Estimated by a model fitted to DFT

Calculations on the rhombohedral Pt3Te4(0001)/B2 HoHg(111) interface with surrogate r2SCAN+rVV10 yield a work of separation of 2 J/m².
Calculations on the α-Th(100)/tetragonal ZnF2(110) interface with surrogate r2SCAN+rVV10 (remark: this method failed a lab check: work of separation) yield a work of separation of 2.3 J/m².
Calculations on the tetragonal Ba2Nb5O9(001)/cubic PbTe(100) interface with surrogate r2SCAN+rVV10 (remark: this method failed a lab check: work of separation) yield a work of separation of 0.8 J/m².
Calculations on the hexagonal Sr(0001)/tetragonal Sr4P2O(101) interface with surrogate r2SCAN+rVV10 (remark: this method failed a lab check: work of separation) yield a work of separation of 0.7 J/m².
Calculations on Pm-3m ScAl3(111) on P63/mmc La(0001) with surrogate r2SCAN+rVV10 yield a work of separation of 2.1 J/m².
Calculations on the rhombohedral RbErS2(10-11)/trigonal SrMg2As2(0001) interface with surrogate r2SCAN+rVV10 yield a work of separation of 0.5 J/m².
Calculations on the cubic ScPt3(110)/cubic TiIr3(100) interface with surrogate r2SCAN+rVV10 yield a work of separation of 5 J/m².
With surrogate r2SCAN+rVV10, we obtain for the tetragonal Mo5Si3(101)/monoclinic Nb2Se(100) interface a work of separation of 2.8 J/m².
With surrogate r2SCAN+rVV10, we obtain for the tetragonal Nb3Si(100)/A15 Nb3Au(100) interface a work of separation of 4.8 J/m².
Calculations on the cubic LaCd(111)/β-Co(110) interface with surrogate r2SCAN+rVV10 yield a work of separation of 3 J/m².
With surrogate r2SCAN+rVV10, we obtain for the hexagonal NiSb(10-10)/tetragonal Sr3Ti2O7(001) interface (remark: this method failed a lab check: work of separation) a work of separation of 0.7 J/m².
With surrogate r2SCAN+rVV10, we obtain for Pa-3 PdSb2(110) on Im-3m V(110) a work of separation of 3.3 J/m².
With surrogate r2SCAN+rVV10, we obtain for Mg(0001) on a Sc-terminated ScB2(11−21) substrate (remark: this method has passed no lab check, and failed one on pairs that react) a work of separation of 1.4 J/m².
Calculations on the trigonal Sc2C(01-11)/hexagonal YGa2(0001) interface with surrogate r2SCAN+rVV10 yield a work of separation of 2.3 J/m².
Calculations on Pm-3m Ni3Si(111) on Fddd TiSi2(010) with surrogate r2SCAN+rVV10 yield a work of separation of 3.7 J/m².
Calculations on the orthorhombic BaAg2(112)/tetragonal V3B2(100) interface with surrogate r2SCAN+rVV10 yield a work of separation of 2.4 J/m².
Calculations on R-3m As(0001) on Fd-3m Ag2MoO4(110) with surrogate r2SCAN+rVV10 (remark: this method failed a lab check: work of separation) yield a work of separation of 0.6 J/m².
Calculations on the orthorhombic OsP2(010)/tetragonal NiSi3P4(102) interface with surrogate r2SCAN+rVV10 yield a work of separation of 2.5 J/m².
With surrogate r2SCAN+rVV10, we obtain for Y(0001) on a NbB(111) substrate (remark: this method has passed no lab check, and failed one on pairs that react) a work of separation of 3.3 J/m².
Calculations on P63/mcm Hf5Si3(10-11) on I4/mmm Bi2O2Se(103) with surrogate r2SCAN+rVV10 (remark: this method failed a lab check: work of separation) yield a work of separation of 2.5 J/m².
Calculations on P4/mbm V3B2(100) on Ccce AuSn4(010) with surrogate r2SCAN+rVV10 yield a work of separation of 2.9 J/m².
Calculations on C2/m CuAl(11-2) on R-3m PtCoO2(01-12) with surrogate r2SCAN+rVV10 yield a work of separation of 2.7 J/m².
Calculations on the orthorhombic ZrGe2(010)/cubic LaAlO3(100) interface with surrogate r2SCAN+rVV10 (remark: this method failed a lab check: work of separation) yield a work of separation of 2.2 J/m².
With surrogate r2SCAN+rVV10, we obtain for the orthorhombic CoGe2(110)/face-centered cubic Rh(111) interface a work of separation of 4 J/m².